At the ML-r2SCAN+rVV10 level, cubic ScB$_{12}$(111) deposited on orthorhombic Ni$_{2}$Si(100) (remark: this method failed a lab check) shows a work of separation W$_{sep}$ of 4.37 J/m2.

At the ML-r2SCAN+rVV10 level, Cmcm Hf3AlN(010) on R-3c LaAlO3(0001) (remark: this method failed a lab check) shows a work of separation W$_{sep}$ of 2.22 J/m2.

According to ML-r2SCAN+rVV10, cubic CaSe(100) deposited on B1 MgO(100) (remark: this method failed a lab check) has a work of separation W$_{sep}$ of 0.43 J/m2.

According to ML-r2SCAN+rVV10, monoclinic MoTe$_{2}$(001) deposited on rhombohedral Bi$_{2}$Te$_{3}$(0001) (remark: this method failed a lab check) has a work of separation W$_{sep}$ of 0.28 J/m2.